Nb3GeSe6 bilayer; ML-r2SCAN+rVV10 (remark: this method failed a lab check); work of separation W_sep 0.37 J/m²
LuBiTe3 bilayer; ML-r2SCAN+rVV10 (remark: this method failed a lab check); work of separation W_sep 0.28 J/m²
LiNH3Br bilayer; ML-r2SCAN+rVV10 (remark: this method failed a lab check); work of separation W_sep 0.30 J/m²
bilayer Hf3Te2; ML-r2SCAN+rVV10 (remark: this method failed a lab check); work of separation W_sep 0.46 J/m²
LaCI bilayer; ML-r2SCAN+rVV10 (remark: this method failed a lab check); work of separation W_sep 0.23 J/m²
bilayer 1T-Zr2NS2; ML-r2SCAN+rVV10 (remark: this method failed a lab check); work of separation W_sep 0.33 J/m²
MgAs2O4 bilayer; ML-r2SCAN+rVV10 (remark: this method failed a lab check); work of separation W_sep 0.31 J/m²
bilayer Pd2SeTe; ML-r2SCAN+rVV10 (remark: this method failed a lab check); work of separation W_sep 0.67 J/m²
bilayer VTe; ML-r2SCAN+rVV10 (remark: this method failed a lab check); work of separation W_sep 0.35 J/m²
Au2Se3O10 bilayer; ML-r2SCAN+rVV10 (remark: this method failed a lab check); work of separation W_sep 0.40 J/m²
Na2Hf(OH)6 bilayer; ML-r2SCAN+rVV10 (remark: this method failed a lab check); work of separation W_sep 0.46 J/m²
Ti2AsTe2 bilayer; ML-r2SCAN+rVV10 (remark: this method failed a lab check); work of separation W_sep 0.37 J/m²
MnBr2 bilayer; ML-r2SCAN+rVV10 (remark: this method failed a lab check); work of separation W_sep 0.20 J/m²
AgCN2H3 bilayer; ML-r2SCAN+rVV10 (remark: this method failed a lab check); work of separation W_sep 0.36 J/m²
NdO(OH) bilayer; ML-r2SCAN+rVV10 (remark: this method failed a lab check); work of separation W_sep 0.61 J/m²
bilayer Ta2Pd3Te5; ML-r2SCAN+rVV10 (remark: this method failed a lab check); work of separation W_sep 0.35 J/m²
bilayer TiTeS; ML-r2SCAN+rVV10 (remark: this method failed a lab check); work of separation W_sep 0.32 J/m²
GeF4 bilayer; ML-r2SCAN+rVV10 (remark: this method failed a lab check); work of separation W_sep 0.32 J/m²
SnI2 bilayer; ML-r2SCAN+rVV10 (remark: this method failed a lab check); work of separation W_sep 0.19 J/m²
MgTl2Se4 bilayer; ML-r2SCAN+rVV10 (remark: this method failed a lab check); work of separation W_sep 0.28 J/m²
SeS2 bilayer; ML-r2SCAN+rVV10 (remark: this method failed a lab check); work of separation W_sep 0.26 J/m²
bilayer La2GeRu2 (group 166); ML-r2SCAN+rVV10 (remark: this method failed a lab check); work of separation W_sep 0.40 J/m²
bilayer LuCuP2Se6; ML-r2SCAN+rVV10 (remark: this method failed a lab check); work of separation W_sep 0.26 J/m²
MnO2 bilayer; ML-r2SCAN+rVV10 (remark: this method failed a lab check); work of separation W_sep 0.37 J/m²
Pd2SbSe2 bilayer; ML-r2SCAN+rVV10 (remark: this method failed a lab check); work of separation W_sep 0.57 J/m²
TaNiTe5 bilayer; ML-r2SCAN+rVV10 (remark: this method failed a lab check); work of separation W_sep 0.35 J/m²
bilayer CoO; ML-r2SCAN+rVV10 (remark: this method failed a lab check); work of separation W_sep 0.47 J/m²
NbF4 bilayer; ML-r2SCAN+rVV10 (remark: this method failed a lab check); work of separation W_sep 0.43 J/m²
PdTe bilayer; ML-r2SCAN+rVV10 (remark: this method failed a lab check); work of separation W_sep 0.76 J/m²
P3Br8 bilayer; ML-r2SCAN+rVV10 (remark: this method failed a lab check); work of separation W_sep 0.20 J/m²
bilayer CaMgAsBr; ML-r2SCAN+rVV10 (remark: this method failed a lab check); work of separation W_sep 0.28 J/m²
bilayer PdSe; ML-r2SCAN+rVV10 (remark: this method failed a lab check); work of separation W_sep 0.57 J/m²